Rough figures, taken from calculations and perturbed at random

compound & space group & case & theory & result \\
\hline
HfO2 & Pca21 & complex of the C_O substitutional defect and substitutional N on the O site at nearest-neighbour separation & approximate HSE06 & transition level above valence band (-1/-3) 3.95 eV \\
alpha-Al2O3 & R-3c & Ge at a site normally held by Al in the first coordination shell of Y on the Al sublattice & approximate HSE06 & ε(+1/-1) referenced to the valence band edge 5.62 eV \\
B4 ZnO & - & missing O atom beside Ga in place of one Zn atom & approximate HSE06 & transition level above valence band (+3/+1) 1 eV \\
silicon & - & single Ge atom replacing Si in the first coordination shell of an extra Cu atom between lattice sites & approximate HSE06 & location of ε(+1/0) above the valence band edge 0.85 eV \\